A fitted model's guesses for real and hypothetical materials

Calculations on SrSn3S4 (space group Pm) with ML-HSE06 hybrid DFT yield an electronic permittivity of 10.3.
Calculations on Mg$_3$BeGe$_2$Se$_{10}$ (space group I-42m, tetragonal) with ML-r2SCAN meta-GGA yield an electronic permittivity by r2SCAN of 6.01.
Calculations on Ca$_3$In$_2$AgAuI$_6$ (space group P-1, triclinic) with ML-r2SCAN meta-GGA yield an electronic permittivity by r2SCAN of 5.53.
With ML-r2SCAN meta-GGA, we obtain for GdZnPO (space group R-3m, rhombohedral) an electronic permittivity of 8.0.
Calculations on WCr₃Li₃RbO₁₄ (space group No. 49) with ML-r2SCAN meta-GGA yield an electronic permittivity of 3.07.
With ML-r2SCAN meta-GGA, we obtain for LiCa$_6$Mg$_4$ErS$_{12}$ (space group C2, monoclinic) an electronic permittivity by r2SCAN of 4.81.
With ML-r²SCANh, we obtain for Ba$_2$(OH)$_2$BrCl (space group C2/m, monoclinic) an electronic permittivity of 2.84.
With ML-r²SCAN+U and HSE06, we obtain for W$_2$Si$_4$O$_{11}$ (space group P-1, triclinic) an electronic permittivity of 3.05.
With ML-r2SCAN meta-GGA, we obtain for TlZrO$_2$N (space group Pnma, orthorhombic) an electronic permittivity by r2SCAN of 7.72.
Calculations on RbAsBrF3 (space group Cm) with ML-HSE06, on the structure from r²SCAN yield an electronic permittivity in HSE06 of 2.43.
Calculations on SrTcH9 (space group P63/mmc) with ML-r2SCAN meta-GGA yield an electronic permittivity of 3.78.
Calculations on NiSn(BiO3)2 (space group R-3) with ML-r2SCAN meta-GGA yield an electronic permittivity of 6.02.
Calculations on AlC$_2$P (space group P-4m2, tetragonal) with ML-r2SCAN meta-GGA yield an electronic permittivity of 6.81.
With ML-r2SCAN meta-GGA, we obtain for tetragonal AgO an electronic permittivity by r2SCAN of 18.3.
With ML-r²SCANh, we obtain for LiBa$_4$Ge$_2$ON$_5$ (space group R-3, rhombohedral) an electronic permittivity of 4.88.
Calculations on tetragonal EuVO$_4$ (space group I4$_1$/amd, tetragonal) with ML-HSE06 hybrid DFT yield an electronic permittivity of 3.93.
Calculations on Mg6Fe3As2PO18 (space group C2/c) with ML-HSE06 hybrid DFT yield an electronic permittivity of 3.48.
Calculations on the yttrium lutetium tungsten oxide YLuWO$_6$ (space group Pna2$_1$, orthorhombic) with ML-HSE06 hybrid DFT yield an electronic permittivity of 4.19.
With ML-r²SCAN and HSE06, we obtain for the aluminum zinc oxide Al$_8$Zn$_2$O$_{13}$ (space group P-1, triclinic) an electronic permittivity of 3.25.
With ML-r²SCAN and PBEsol+U, we obtain for Mn5Cr2SiSe2S4 (space group Fd-3m) an electronic permittivity of 11.2.
Calculations on BaAl2S4 (space group Pnma) with ML-HSE06 hybrid DFT yield an electronic permittivity of 4.53.
Calculations on the strontium uranium zinc oxide SrUZnO$_5$ (space group P3, trigonal) with ML-r2SCAN meta-GGA yield an electronic permittivity by r2SCAN of 4.18.
Calculations on the indium hafnium oxide In$_2$HfO$_5$ (space group P-3m1, trigonal) with ML-r2SCAN meta-GGA yield an electronic permittivity by r2SCAN of 4.35.
Calculations on BaZrZnTeN2O12 (space group P312) with ML-r2SCAN meta-GGA yield an electronic permittivity of 3.18.